Machine-learning estimates, not calculations

Q: What does ML-predicted r²SCAN+rVV10 give for V2B3(010) covered by AuZn(110)?
A: The separation work is 3.27 J/m2.

Q: What does ML-predicted r²SCAN+rVV10 give for CuSe2(010) covered by Au(110)?
A: The separation work is 1.15 J/m2.

Task: estimate the ML-predicted r²SCAN+rVV10 result for Na(111) covered by Al(110).
Answer: separation work 0.95 J/m2

Task: estimate the ML-predicted r²SCAN+rVV10 result for Ta2O5(100) covered by Sr3P2O8(0001).
Answer: separation work 0.91 J/m2

Q: What does ML-predicted r²SCAN+rVV10 give for Cs2O(0001) covered by InP(111)B?
A: The separation work is 0.39 J/m2.

Q: What does ML-predicted r²SCAN+rVV10 give for Hf(0001) deposited on V2O5(001) (remark: this method failed a lab check: a work of adhesion's change between two substrates)?
A: The ideal work of separation (W_sep) is 4.64 J/m2.

Task: estimate the ML-predicted r²SCAN+rVV10 result for hexagonal MoTe2(0001) covered by Ti3O(10-10) (remark: this method failed a lab check: work of separation).
Answer: separation work 1.27 J/m2

Task: estimate the ML-predicted r²SCAN+rVV10 result for AlP(100) covered by K2S(110).
Answer: separation work 1.03 J/m2

Task: estimate the ML-predicted r²SCAN+rVV10 result for Rh(111) deposited on LiGaO2(100) (remark: this method failed a lab check: a work of adhesion's change between two substrates).
Answer: ideal work of separation (W_sep) 2.07 J/m2

Q: What does ML-predicted r²SCAN+rVV10 give for Co2FeAl(111) covered by VN(100)?
A: The separation work is 3.48 J/m2.

Task: estimate the ML-predicted r²SCAN+rVV10 result for rhombohedral LaAlO3(11-20) covered by Cs2ZrCl6(110).
Answer: separation work 0.64 J/m2

Q: What does ML-predicted r²SCAN+rVV10 give for B13C2(0001) covered by PaAs2(001)?
A: The separation work is 2.25 J/m2.

Task: estimate the ML-predicted r²SCAN+rVV10 result for P21/m HfTe3(001) on P63/mmc Co(0001).
Answer: separation work 1.35 J/m2

Task: estimate the ML-predicted r²SCAN+rVV10 result for Pnma Ni2Ge(001) on I4/mmm TiAl3(001).
Answer: separation work 4.28 J/m2

Q: What does ML-predicted r²SCAN+rVV10 give for P4/mmm CoPt(100) on R-3m RbTbS2(10-14) (remark: this method failed a lab check: work of separation)?
A: The separation work is 1.66 J/m2.

Task: estimate the ML-predicted r²SCAN+rVV10 result for CoSn(10-10) covered by NiSi(001).
Answer: separation work 3.21 J/m2

Q: What does ML-predicted r²SCAN+rVV10 give for Cmce Ga(111) on Fm-3m Co(111)?
A: The separation work is 3.22 J/m2.

Task: estimate the ML-predicted r²SCAN+rVV10 result for YPt3(100) covered by HfTe2(0001).
Answer: separation work 1.36 J/m2

Q: What does ML-predicted r²SCAN+rVV10 give for SrZnF4(101) covered by Hf2Ge(101) (remark: this method failed a lab check: work of separation)?
A: The separation work is 1.84 J/m2.

Q: What does ML-predicted r²SCAN+rVV10 give for P213 OsSi(110) on F-43m Li2AgSb(110)?
A: The separation work is 1.94 J/m2.

Q: What does ML-predicted r²SCAN+rVV10 give for LaSe(100) covered by ScNi2(111)?
A: The separation work is 2.18 J/m2.

Q: What does ML-predicted r²SCAN+rVV10 give for SnS2(0001) covered by TaB2(10-12) (remark: this method failed a lab check: work of separation)?
A: The separation work is 2.13 J/m2.

Task: estimate the ML-predicted r²SCAN+rVV10 result for ScPd3(111) covered by V3Sb(110).
Answer: separation work 3.89 J/m2

Task: estimate the ML-predicted r²SCAN+rVV10 result for P4/mbm Hf3Si2(110) on Pm-3m HfRu(100).
Answer: separation work 5.49 J/m2

Task: estimate the ML-predicted r²SCAN+rVV10 result for SrMoO4(101) covered by TaRu(101) (remark: this method failed a lab check: work of separation).
Answer: separation work 1.07 J/m2

Task: estimate the ML-predicted r²SCAN+rVV10 result for P-3m1 ZrTe2(0001) on P63/mmc K3Bi(0001) (remark: this method failed a lab check: work of separation).
Answer: separation work 0.52 J/m2

Task: estimate the ML-predicted r²SCAN+rVV10 result for Cu(110) covered by CrB4(101).
Answer: separation work 3.07 J/m2

Q: What does ML-predicted r²SCAN+rVV10 give for LiZnN(110) covered by monoclinic Ga2O3(100)?
A: The separation work is 0.98 J/m2.

Task: estimate the ML-predicted r²SCAN+rVV10 result for DyCl3(001) covered by BaSnO3(100).
Answer: separation work 0.26 J/m2

Q: What does ML-predicted r²SCAN+rVV10 give for Pm-3m YAg(100) on Fm-3m Al(111)?
A: The separation work is 2.47 J/m2.